Ca2MgN (R-3m), neutral V_N, μ_N at the N-rich limit / ML-r2SCAN / formation energy E_f 2.76 eV
V4AlC3 (P6_3/mmc), neutral Va_C, μ_C at the C-rich limit / ML-r2SCAN / formation energy E_f 0.59 eV